Within ML-r2SCAN+rVV10 with HSE06 band edges, the S_i defect in GdRbS2 (R-3m) (growth conditions most conducive to defect formation) (remark: further charges may be stable) is found to have a defect formation enthalpy with the Fermi energy at midgap of 1.48 eV.

Interstitial S in HfO2 (P42/nmc) was studied in an ML model of the study of a defect (r2SCAN, against HSE06's band edges) (remark: further charges may be stable), where its ΔH_f of the defect at E_F = E_VBM + E_g/2 in its most favorable growth limit equals 5.04 eV.

Within ML-r2SCAN with HSE06 band edges, Cl on O's site in LiC2O2 (C2/m) (in the growth that favours it most) (remark: further charges may be stable) is found to have a defect formation enthalpy with the Fermi energy at midgap of 2.26 eV.

Within ML-r2SCAN with HSE06 band edges, interstitial H in Li4GeO4 (Cmcm) (in the growth that favours it most) (remark: further charges may be stable) is found to have a defect formation enthalpy with the Fermi energy at midgap of 1.22 eV.

The Ge_Al defect in AlAuTe2 (Ibam) (growth conditions most conducive to defect formation) was studied in ML-r2SCAN+rVV10 with HSE06 band edges (remark: further charges may be stable), where its defect formation enthalpy with the Fermi energy at midgap equals 0.69 eV.

Within ML-r2SCAN with HSE06 band edges, the V_Sr defect in strontium zirconate (SrZrO3) (Pm-3m) (growth conditions most conducive to defect formation) (remark: further charges may be stable) is found to have a defect formation enthalpy with the Fermi energy at midgap of -0.08 eV.

Within ML-r2SCAN+rVV10 with HSE06 band edges, the V_Be defect in BeHgO2 (P41212) (growth conditions most conducive to defect formation) (remark: further charges may be stable) is found to have a defect formation enthalpy with the Fermi energy at midgap of 3.48 eV.

Within ML-r2SCAN+rVV10 with HSE06 band edges, the In_Cu defect in InCuGeSe4 (I-4) (growth conditions most conducive to defect formation) (remark: further charges may be stable) is found to have a defect formation enthalpy with the Fermi energy at midgap of 1.14 eV.

O on Se's site in CsSnSe3 (P-1) (in the growth that favours it most) was studied in ML-r2SCAN+rVV10 with HSE06 band edges (remark: further charges may be stable), where its defect formation enthalpy with the Fermi energy at midgap equals 0.79 eV.

The V_Rh defect in RhYO3 (C2/c) (growth conditions most conducive to defect formation) was studied in ML-r2SCAN with HSE06 band edges (remark: further charges may be stable), where its defect formation enthalpy with the Fermi energy at midgap equals 0.73 eV.

The Te_Ge defect in AgGeSbO5 (C2/c) (growth conditions most conducive to defect formation) was studied in ML-r2SCAN with HSE06 band edges (remark: further charges may be stable), where its defect formation enthalpy with the Fermi energy at midgap equals 1.16 eV.

The F_S defect in silicon disulfide (SiS2) (Ibam) was studied in an ML model of the study of a defect (r2SCAN, against HSE06's band edges) (remark: further charges may be stable), where its ΔH_f of the defect at E_F = E_VBM + E_g/2 in its most favorable growth limit equals 1.93 eV.

Within ML-r2SCAN with HSE06 band edges, the Mg_Cu defect in orthorhombic copper zinc silicon sulfide (growth conditions most conducive to defect formation) (remark: further charges may be stable) is found to have a defect formation enthalpy with the Fermi energy at midgap of 1.18 eV.

The Ce_Zn defect in BeZn3O4 (I-42m) was studied in an ML model of the study of a defect (r2SCAN, against HSE06's band edges) (remark: further charges may be stable), where its ΔH_f of the defect at E_F = E_VBM + E_g/2 in its most favorable growth limit equals 0.81 eV.

The H_i defect in orthorhombic silver indium sulfide (growth conditions most conducive to defect formation) was studied in ML-r2SCAN with HSE06 band edges (remark: further charges may be stable), where its defect formation enthalpy with the Fermi energy at midgap equals 0.98 eV.

Vanadium substituting for zinc in ZnSr2O3 (C2/c) (growth conditions most conducive to defect formation) was studied in ML-r2SCAN with HSE06 band edges (remark: further charges may be stable), where its defect formation enthalpy with the Fermi energy at midgap equals -0.03 eV.